formula, functional, remark, result
Cs2Se3 (110) contacted by Mo (110), ML-r²SCAN+rVV10 with HSE06 band edges, this method failed a lab check, n-type barrier height 1.31 eV
"AlxGa1−xSb (x = 0.875)/In0.25Al0.1875Ga0.5625As0.125Sb0.875, (001) orientation, at the in-plane lattice constant of GaSb", ML-HSE06 + SOC, this method failed a lab check, valence band offset (Al0.875Ga0.125Sb relative to In0.25Al0.1875Ga0.5625As0.125Sb0.875) -0.29 eV